Machine-learning estimates, not calculations

Q: What does estimated r²SCAN+rVV10 give for Cu2CdSnS4(001) (I-42m) grown on AgCuS(110) (Cmcm)?
A: The interface separation energy is 0.6 J/m².